Learned estimates of DFT results for known or invented materials (not first-principles results)

When Ce2MoN2 [P42/mnm] is calculated with ML-r²SCAN, the universal elastic anisotropy index is 0.226. When Rh$_{2}$PtSc [P4/mmm] is calculated with ML-r²SCAN, the universal elastic anisotropy index is 0.44. When Sr2Cu2FeGaO7 [Ima2] is calculated with ML-r²SCAN+U, the universal elastic anisotropy index is 0.253. We ran ML-r²SCAN on PrGaIr [Imma] and found that its universal elastic anisotropy index is 0.46. We ran ML-r²SCAN on Sc$_{4}$MgNi$_{5}$ [P4/mmm] and found that its universal elastic anisotropy index is 0.089. When LiRbHPO3 [C2] is calculated with ML-r²SCAN+rVV10, the universal elastic anisotropy index is 0.90. When TiTa4Ni5 [P4/mmm] is calculated with ML-r²SCAN, the universal elastic anisotropy index is 1.89. We ran ML-r²SCAN+rVV10 on Sn$_{4}$Se$_{3}$S$_{3}$ [Pnma] and found that its universal elastic anisotropy index is 1.19. We ran ML-r²SCAN on MgGe$_{2}$NiMo$_{2}$Al$_{2}$ [P$\bar{4}$m2] and found that its universal elastic anisotropy index is 0.33. When LaAu$_{4}$Ga$_{6}$ [P$\bar{6}$m2] is calculated with ML-r²SCAN, the universal elastic anisotropy index is 0.34. We ran ML-r²SCAN on HfTa$_{2}$In$_{3}$Co$_{16}$Ru$_{2}$ [R3m] and found that its universal elastic anisotropy index is 0.53. We ran ML-r²SCAN on MgNi$_{2}$Ag [P6$_{3}$/mmc] and found that its universal elastic anisotropy index is 0.65. When MgSc$_{6}$Si$_{4}$ [P$\bar{6}$m2] is calculated with ML-r²SCAN, the universal elastic anisotropy index is 0.233. We ran ML-r²SCAN on Sc$_{5}$CuS$_{5}$ [C2/m] and found that its universal elastic anisotropy index is 0.47. We ran ML-r²SCAN on Rh$_{6}$AuGa [Pm$\bar{3}$] and found that its universal elastic anisotropy index is 0.58. When Sc$_{3}$Al$_{8}$Ge$_{16}$Mo$_{9}$ [Fd$\bar{3}$m] is calculated with ML-r²SCAN, the universal elastic anisotropy index is 0.038. When La$_{9}$ScSn$_{2}$ [P4/mmm] is calculated with ML-r²SCAN, the universal elastic anisotropy index is 0.37. We ran ML-r²SCAN on ZrNbW$_{4}$ [F$\bar{4}$3m] and found that its universal elastic anisotropy index is 0.048. When Zr6CPb2 [Fm-3m] is calculated with ML-r²SCAN, the universal elastic anisotropy index is 4.6. We ran ML-r²SCAN on Sc$_{4}$VPd$_{3}$ [Im$\bar{3}$] and found that its universal elastic anisotropy index is 0.145. When orthorhombic hydrogen chloride is calculated with ML-r²SCAN+rVV10, the universal elastic anisotropy index is 0.92. When CeLu$_{3}$Si$_{5}$Ni$_{6}$Ge$_{6}$ [R$\bar{3}$m] is calculated with ML-r²SCAN, the universal elastic anisotropy index is 0.35. We ran ML-r²SCAN+rVV10 on RbVS3 [Cmc21] and found that its universal elastic anisotropy index is 3.8. We ran ML-r²SCAN on MgTi4Zn5 [P4/mmm] and found that its universal elastic anisotropy index is 1.91.